Ga1 Ni1 V4 [P4/mcc] / ML-r²SCAN / shear wave velocity: 3.82 km/s
Ni1 Pt3 Sc2 [Fmmm] / ML-r²SCAN / shear wave velocity: 2.19 km/s
Tm2Te4O11 [Im-3] / ML-r²SCAN / shear wave velocity: 2.50 km/s
Nb8 Ta1 [C2/m] / ML-r²SCAN / shear wave velocity: 1.68 km/s
SrNiAs [P-6m2] / ML-r²SCAN / shear wave velocity: 2.61 km/s
Au2 Mg3 Sc2 Zn1 [P4̄m2] / ML-r²SCAN / shear wave velocity: 2.38 km/s
Bi2 I2 O10 Se1 [C2/c] / ML-r²SCAN / shear wave velocity: 1.82 km/s
Na2Ti5B12 [R-3m] / ML-r²SCAN / shear wave velocity: 5.41 km/s
YScMg4 [F-43m] / ML-r²SCAN / shear wave velocity: 3.34 km/s
Ag1 Ga6 Sn6 [P6/mmm] / ML-r²SCAN / shear wave velocity: 1.36 km/s
Mg3Zn3Sn4 [P1] / ML-r²SCAN / shear wave velocity: 1.69 km/s
Mg6 Sr1 Y1 [Amm2] / ML-r²SCAN / shear wave velocity: 2.20 km/s
H1 O6 P2 Rb1 [C2/c] / ML-r²SCAN / shear wave velocity: 2.32 km/s
N1 Nb1 Ta1 Te2 [P3m1] / ML-r²SCAN+rVV10 / shear wave velocity: 1.93 km/s
Bi2 La2 Pb1 Sc2 [I422] / ML-r²SCAN+rVV10 / shear wave velocity: 2.05 km/s
Ba2 Ge4 Ir1 Pt3 [P4̄m2] / ML-r²SCAN / shear wave velocity: 1.84 km/s
Bi1 Nb5 Ta1 W1 [Pmm2] / ML-r²SCAN / shear wave velocity: 2.53 km/s
Eu16 O3 Yb8 [P4̄m2] / ML-r²SCAN / shear wave velocity: 1.40 km/s
As1 Cr2 Si1 [P6₃/mmc] / ML-r²SCAN / shear wave velocity: 3.73 km/s
Mg2Ga2Te [R-3m] / ML-r²SCAN / shear wave velocity: 2.07 km/s
Cu12 Pd18 Pu15 Si2 Ti3 [Cmmm] / ML-r²SCAN / shear wave velocity: 1.81 km/s
In2 Sc2 Te1 [R3̄m] / ML-r²SCAN / shear wave velocity: 1.99 km/s
Cd2 Cr1 Mg2 S5 Se1 Sn1 [P1̄] / ML-r²SCAN / shear wave velocity: 1.99 km/s
As1 O1 [R3̄m] / ML-r²SCAN / shear wave velocity: 1.80 km/s